ML estimates for known or invented materials (not simulated directly).

ML-r2SCAN+rVV10 gives Co(0001) on Ti2N(101) (anti-rutile structure) (remark: this method failed a lab check) an interfacial work of separation of 3.40 J/m². ML-r²SCAN predicts that the Cr_Cu + Cu_Cr antisite pair in orthorhombic Cr<sub>6</sub>Cu<sub>5</sub> (space group Immm) (charge: 0) has an energy cost of swapping two nearby atoms of 0.54 eV. ML-r2SCAN+rVV10 predicts that a trigonal SiTe<sub>2</sub>(01-11)/orthorhombic TiB(001) stack, coincidence cell 2 (remark: this method failed a lab check) has an interfacial work of separation of 2.77 J/m². ML-r²SCAN gives orthorhombic Ga<sub>2</sub>Ba<sub>3</sub>N<sub>4</sub> (space group P2<sub>1</sub>2<sub>1</sub>2) an isotope-pure κ<sub>ph</sub> at T = 300 K, averaged over directions (BTE, r2SCAN) of 1.73 W m⁻¹ K⁻¹. ML-r2SCAN with HSE06 band edges gives Si(001) covered by Hf<sub>5</sub>Si<sub>3</sub>, with Se segregated at the interface (remark: this method failed a lab check) an n-SBH of 0.27 eV. ML-r2SCAN with HSE06's shift gives amorphous Si55La34Ga11 oxide (remark: a learned potential made the glass; this method failed a lab check) a predicted E<sub>g</sub> (Tauc) of 6.31 eV. ML-r²SCAN gives AlGaN<sub>2</sub>(10-10) covered by NbAu<sub>2</sub> an interfacial energy per unit area (γ<sub>int</sub>) of 1.42 J/m². ML-r²SCAN predicts that Sr2MnFeSi4Pd2 (space group F-43m) has a shear modulus of 45.6 GPa. ML-r2SCAN with HSE06's shift gives glassy 57.5Ta<sub>2</sub>O<sub>5</sub>–22HfO<sub>2</sub>–20.5ZrO<sub>2</sub> (mol%) (remark: a learned potential made the glass; this method failed a lab check) a predicted E<sub>g</sub> (Tauc) of 4.72 eV. ML-r²SCAN gives cubic Zr<sub>3</sub>MgN (space group Pm-3m) a shear modulus of 71 GPa. ML-r2SCAN+rVV10 gives cubic MoSbO<sub>5</sub> (space group P23) a shear modulus of 30.4 GPa. ML-r2SCAN, quasi-harmonic to first order gives tetragonal ZnAc<sub>2</sub>BaO<sub>5</sub> (space group I4/mcm) an average linear CTE at 300 K (r2SCAN) of 13.7 ppm/°C.